Machine-learning estimates, not calculations

{"formula": "2H-WSe₂", "case": "complex of a molybdenum substitutional on tungsten and a titanium substitutional on tungsten", "xc": "ML-predicted HSE06", "E_bind (positive means attraction) for (Mo_W-Ti_W)[2-] formed from Mo_W[0] + Ti_W[2-] [eV]": -0.19}
{"formula": "zinc-blende SiGe", "sg": "F-43m", "case": "O on Si's site next to a vacancy of Si, an ordered alloy", "xc": "surrogate HSE06", "E_bind (positive means attraction) for (O_Si-V_Si)[-] formed from O_Si[0] + V_Si[-] [eV]": 1.31}
{"formula": "GeO2", "sg": "P3121", "case": "vanadium migration by the interstitial mechanism, α-quartz, charge +3", "xc": "ML-estimated r²SCAN", "migration barrier [eV]": 0.9}
{"formula": "cubic Sc₂O₃", "sg": "Ia3̄", "case": "complex of a silver substitutional on scandium and an interstitial vanadium atom", "xc": "surrogate HSE06", "E_bind (positive means attraction) for (Ag_Sc-vanadiumᵢ)[2+] formed from Ag_Sc[-] + vanadiumᵢ[3+] [eV]": 1.63}
{"formula": "cubic C", "sg": "Fd3̄m", "case": "complex of a substitutional indium dopant and an interstitial nitrogen atom", "xc": "ML-estimated HSE06", "remark": "shallow levels aren't counted", "charge-state transition level (-/2-) under the CBM [eV]": 0.88}
{"formula": "wurtzite AlN", "sg": "P63mc", "case": "vacancy of Al next to interstitial N", "xc": "ML-HSE06", "E_bind (positive means attraction) for (V_Al-Nᵢ)[-] formed from V_Al[-] + Nᵢ[0] [eV]": 3.51}
{"formula": "monoclinic Ga₂O₃", "case": "complex of a silver substitutional on gallium and a beryllium substitutional on gallium", "xc": "estimated HSE06", "remark": "shallow levels aren't counted", "charge-state transition level (2-/3-) referenced to the VBM [eV]": 2.53}
{"formula": "monoclinic HfO₂", "sg": "P2₁/c", "case": "complex of a boron substitutional on hafnium and an interstitial fluorine atom", "xc": "ML-estimated HSE06", "remark": "shallow levels aren't counted", "charge-state transition level (2-/3-) referenced to the VBM [eV]": 5.52}
{"formula": "Si-I", "case": "complex of a substitutional antimony dopant and a substitutional zinc dopant", "xc": "ML-HSE06", "remark": "shallow levels aren't counted", "charge-state transition level (0/-) referenced to the VBM [eV]": 0.29}
{"formula": "wurtzite ZnO", "sg": "P63mc", "case": "Cu on Zn's site next to Te on O's site", "xc": "ML-estimated HSE06", "remark": "shallow levels aren't counted", "charge-state transition level (2+/+) referenced to the VBM [eV]": 0.32}
{"formula": "Nb", "sg": "Im-3m", "case": "Sr migration by the vacancy mechanism, bcc, on Nb's site, paired with a vacancy of Nb", "xc": "ML-predicted r²SCAN", "migration barrier [eV]": 1.29}
{"formula": "A-La₂O₃", "case": "complex of a molybdenum substitutional on lanthanum and a niobium substitutional on lanthanum", "xc": "surrogate HSE06", "remark": "shallow levels aren't counted", "charge-state transition level (2+/+) referenced to the VBM [eV]": 3.71}
{"formula": "wurtzite GaN", "sg": "P63mc", "case": "Cd on Ga's site next to interstitial O", "xc": "ML-HSE06", "remark": "shallow levels aren't counted", "charge-state transition level (-/3-) referenced to the VBM [eV]": 3.01}
{"formula": "monoclinic InGaZnO₄", "sg": "P2/m", "case": "rhenium interstitial migration, ordered crystalline, q = +3", "xc": "ML-r²SCAN", "migration barrier [eV]": 1.52}
{"formula": "monoclinic ZrO₂", "case": "complex of a silicon substitutional on zirconium and a zinc substitutional on zirconium", "xc": "ML-estimated HSE06", "E_bind (positive means attraction) for (Si_Zr-Zn_Zr)[3-] formed from Si_Zr[-] + Zn_Zr[2-] [eV]": 0.28}
{"formula": "cubic Y₂O₃", "sg": "Ia3̄", "case": "complex of a calcium substitutional on yttrium and a tin substitutional on yttrium", "xc": "ML-predicted HSE06", "E_bind (positive means attraction) for (Ca_Y-Sn_Y)[2-] formed from Ca_Y[-] + Sn_Y[-] [eV]": -0.12}